ML estimates for possibly hypothetical materials

1. TlSmP<sub>2</sub>S<sub>6</sub> [P2<sub>1</sub>, No. 4], for T = 300 K: ML-r²SCAN lattice contribution to thermal conductivity in the isotopically pure limit 0.86 W/mK
2. Ni(001)/K2NiF4-structured Sr<sub>2</sub>TiO<sub>4</sub>(001): ML-r2SCAN+rVV10 with HSE06 band edges barrier height Φ<sub>Bn</sub> 0.56 eV
3. YZr<sub>2</sub>Ru [Immm, No. 71]: ML-r²SCAN rigidity modulus 54 GPa
4. SrFeMo<sub>4</sub>O<sub>8</sub> [Pnma, No. 62]: ML-r2SCAN+U bulk modulus B<sub>0</sub> 169 GPa